Surrogate-model predictions

ML-estimated r2SCAN+rVV10 run on Fm-3m Co2FeAl(111) on Pm-3m MgAu(111) finished: separation work = 2.83 J m-2
ML-estimated r2SCAN+rVV10 run on interface between CoAl(110) and TiO2(110) (brookite type) (remark: this method failed a lab check: a work of adhesion's change between two substrates) finished: ideal work of separation (W_sep) = 1.05 J m-2
ML-estimated r2SCAN+rVV10 run on Zn(0001)/PtAl(111) stack finished: separation work = 2.79 J m-2
ML-estimated r2SCAN+rVV10 run on Nb3Au(100)/MgPd(111) stack finished: separation work = 3.5 J m-2
ML-estimated r2SCAN+rVV10 run on interface between Al3Sc(111) and rhenium diboride-type ReB2(10−10) (remark: this method has passed no lab check, and failed one on pairs that react) finished: ideal work of separation (W_sep) = 4.26 J m-2
ML-estimated r2SCAN+rVV10 run on Nb3B2(100)/CuTe(001) stack finished: separation work = 2.39 J m-2
ML-estimated r2SCAN+rVV10 run on P4/mmm Ba2Nb5O9(001) on Fd-3m MgAl2O4(100) (remark: this method failed a lab check: work of separation) finished: separation work = 1.81 J m-2
ML-estimated r2SCAN+rVV10 run on NiAl(110)/LaSe(100) stack finished: separation work = 1.59 J m-2
ML-estimated r2SCAN+rVV10 run on R-3m GeSb2Te4(0001) on P-3m1 MgO2H2(0001) finished: separation work = 0.22 J m-2
ML-estimated r2SCAN+rVV10 run on LuRh2(100)/ZnTe(100) stack (remark: this method failed a lab check: work of separation) finished: separation work = 1.88 J m-2
ML-estimated r2SCAN+rVV10 run on Pm-3m TiRe(111) on Fm-3m Rh(111) finished: separation work = 5.13 J m-2
ML-estimated r2SCAN+rVV10 run on Hf2Si(101)/Cu2ZnGeSe4(101) stack (remark: this method failed a lab check: work of separation) finished: separation work = 2.72 J m-2
ML-estimated r2SCAN+rVV10 run on TmTl(111)/BaAg2(011) stack finished: separation work = 1.38 J m-2
ML-estimated r2SCAN+rVV10 run on GeAsSe(001)/ZnO2H2(101) stack finished: separation work = 0.26 J m-2
ML-estimated r2SCAN+rVV10 run on TiRe(100)/LuIr2(110) stack finished: separation work = 5.53 J m-2
ML-estimated r2SCAN+rVV10 run on Ru(10-10)/NiAs(10-11) stack finished: separation work = 3.8 J m-2
ML-estimated r2SCAN+rVV10 run on Fm-3m ThN(100) on P63/mmc Lu(0001) finished: separation work = 2.19 J m-2
ML-estimated r2SCAN+rVV10 run on β-W(111)/Y4C5(100) stack finished: separation work = 2.88 J m-2
ML-estimated r2SCAN+rVV10 run on ZrN(100)/Mo5Si3(100) stack finished: separation work = 2.95 J m-2
ML-estimated r2SCAN+rVV10 run on CuBr(100)/InVO4(011) stack finished: separation work = 0.9 J m-2
ML-estimated r2SCAN+rVV10 run on Cu(110)/Ga2Te5(121) stack (remark: this method failed a lab check: work of separation) finished: separation work = 1.6 J m-2
ML-estimated r2SCAN+rVV10 run on P2O5(100)/NbFeSb(110) stack finished: separation work = 0.51 J m-2
ML-estimated r2SCAN+rVV10 run on tetragonal BaTiO3(100)/LiBr(110) stack finished: separation work = 0.43 J m-2
ML-estimated r2SCAN+rVV10 run on P63/m AcCl3(10-10) on R-3m RbTmO2(10-14) finished: separation work = 0.59 J m-2
ML-estimated r2SCAN+rVV10 run on V2C(111)/NbPd3(101) stack finished: separation work = 5.25 J m-2
ML-estimated r2SCAN+rVV10 run on NbC(100)/Ta4N5(100) stack finished: separation work = 2.2 J m-2
ML-estimated r2SCAN+rVV10 run on MnBi(10-10)/ScNi2(111) stack finished: separation work = 2.48 J m-2
ML-estimated r2SCAN+rVV10 run on TiB2(10-11)/LaInO3(100) stack (remark: this method failed a lab check: work of separation) finished: separation work = 2.22 J m-2
ML-estimated r2SCAN+rVV10 run on Cu(110)/CaAgAs(0001) stack (remark: this method failed a lab check: work of separation) finished: separation work = 1.19 J m-2
ML-estimated r2SCAN+rVV10 run on HgIn(10-14)/Li2PdO2(001) stack (remark: this method failed a lab check: work of separation) finished: separation work = 0.57 J m-2
ML-estimated r2SCAN+rVV10 run on Pm-3m MgAg(100) on Pm-3n Nb3Pt(100) finished: separation work = 2.88 J m-2
ML-estimated r2SCAN+rVV10 run on interface between La(001) and Ga2O3(100) (β-gallia type) (remark: this method failed a lab check: a work of adhesion's change between two substrates) finished: ideal work of separation (W_sep) = 1.61 J m-2